Estimates for ideal, clean interfaces

Formula, Theory, Remark, Result
thorium mononitride (111) [Fm-3m] on a cadmium selenide (10-10) [P63mc] substrate, ML-estimated r²SCAN+rVV10, this method failed a lab check: work of separation, ideal work of separation (W_sep) 1.76 J/m^2
Cmcm VB(010) on Fm-3m LaTe(100), ML-estimated r²SCAN+rVV10, -, ideal work of separation (W_sep) 2.27 J/m^2
terbium monotelluride (100) [Fm-3m] on an YGe3(010) [Cmcm] substrate, ML-estimated r²SCAN+rVV10, -, ideal work of separation (W_sep) 1.47 J/m^2
Co2Al9(101) [P21/c] on a cesium hexafluorogermanate (111) [Fm-3m] substrate, ML-estimated r²SCAN+rVV10, this method failed a lab check: work of separation, ideal work of separation (W_sep) 0.48 J/m^2
Pt3Sn(111)/tungsten trioxide (010) (monoclinic tungsten trioxide type) interface, ML-estimated r²SCAN+rVV10, this method failed a lab check: a work of adhesion's change between two substrates, separation work 0.56 J/m^2
strontium orthotitanate (001) [I4/mmm] on a lithium iodide (100) [Fm-3m] substrate, ML-estimated r²SCAN+rVV10, -, ideal work of separation (W_sep) 0.37 J/m^2
Pnma LaYO3(001) on Fm-3m PbSe(110), ML-estimated r²SCAN+rVV10, -, ideal work of separation (W_sep) 1.11 J/m^2
iridium(111)/Mo-terminated trimolybdenum silicide (110) (A15 type) interface, ML-estimated r²SCAN+rVV10, "this method has passed no lab check, and failed one on pairs that react", separation work 5.2 J/m^2
sodium(110) [Im-3m] on a silver selenate (111) [Fddd] substrate, ML-estimated r²SCAN+rVV10, this method failed a lab check: work of separation, ideal work of separation (W_sep) 1.38 J/m^2
PdGa(110) [P213] on a magnesium niobate (010) [Pbcn] substrate, ML-estimated r²SCAN+rVV10, this method failed a lab check: work of separation, ideal work of separation (W_sep) 1 J/m^2
copper germanium telluride (101) [Imm2] on a diyttrium carbide (0001) [R-3m] substrate, ML-estimated r²SCAN+rVV10, -, ideal work of separation (W_sep) 2.23 J/m^2
Ca3SiO(001) [Pnma] on a thallium hexachloroplatinate (110) [Fm-3m] substrate, ML-estimated r²SCAN+rVV10, -, ideal work of separation (W_sep) 1.65 J/m^2
lanthanum(0001) [P63/mmc] on a germanium dioxide (10-10) [P3121] substrate, ML-estimated r²SCAN+rVV10, this method failed a lab check: work of separation, ideal work of separation (W_sep) 3.61 J/m^2
Fm-3m ZrO2(111) on R-3m TlBiS2(0001), ML-estimated r²SCAN+rVV10, -, ideal work of separation (W_sep) 0.27 J/m^2
P4132 Ta3Al2C(100) on I4/mmm Sr4As2O(001), ML-estimated r²SCAN+rVV10, this method failed a lab check: work of separation, ideal work of separation (W_sep) 1.91 J/m^2
molybdenum ditelluride (001) [P21/m] on a lanthanum fluoride selenide (10-12) [P63/mmc] substrate, ML-estimated r²SCAN+rVV10, this method failed a lab check: work of separation, ideal work of separation (W_sep) 0.44 J/m^2